Machine-learning estimates, not calculations

Task: estimate the ML-r2SCAN+rVV10 result for a CuZn(110)/Ta-terminated tungsten carbide-structured TaN(0001) stack (remark: this method has passed no lab check, and failed one on pairs that react).
Answer: interfacial work of separation 4.3 J/m2

Q: What does ML-r2SCAN+rVV10 give for rhombohedral NaInSe₂(112̄0) with a cubic Laves phase MgCu₂(100) overlayer (remark: this method failed a lab check: work of separation)?
A: The interfacial work of separation is 1.4 J/m2.

Q: What does ML-r2SCAN+rVV10 give for Pnnm CuSe2(101) on F-43m TiPtSn(110) (remark: this method failed a lab check: work of separation)?
A: The interfacial work of separation is 2.1 J/m2.

Q: What does ML-r2SCAN+rVV10 give for tetragonal TaRu(101) with a tetragonal MnIr(112) overlayer?
A: The interfacial work of separation is 4.5 J/m2.

Task: estimate the ML-r2SCAN+rVV10 result for post-perovskite CaPtO₃(110) with a cubic CdS(110) overlayer.
Answer: interfacial work of separation 1.2 J/m2

Q: What does ML-r2SCAN+rVV10 give for tetragonal NbAs(103) with a rutile-type RuO₂(100) overlayer?
A: The interfacial work of separation is 1.7 J/m2.

Q: What does ML-r2SCAN+rVV10 give for tetragonal TaMoN(001) with a L12 PaIr₃(100) overlayer?
A: The interfacial work of separation is 2.8 J/m2.

Q: What does ML-r2SCAN+rVV10 give for a Cr(110)/RuO₂(110) stack (remark: this method has passed no lab check, and failed one on pairs that react)?
A: The interfacial work of separation is 4.2 J/m2.

Q: What does ML-r2SCAN+rVV10 give for double perovskite Ca₃WO₆(010) with a cubic YNiBi(110) overlayer?
A: The interfacial work of separation is 1.3 J/m2.

Task: estimate the ML-r2SCAN+rVV10 result for hexagonal Zr₅Si₃(101̄0) with a hexagonal Ta₂GaC(0001) overlayer.
Answer: interfacial work of separation 4.7 J/m2

Q: What does ML-r2SCAN+rVV10 give for a Cd(0001)/ThO₂(111) stack (remark: this method failed a lab check: a work of adhesion's change between two substrates)?
A: The interfacial work of separation is 0.5 J/m2.

Task: estimate the ML-r2SCAN+rVV10 result for CuAu-type NbIr(101) with an orthorhombic FeAl₆(111) overlayer.
Answer: interfacial work of separation 3.9 J/m2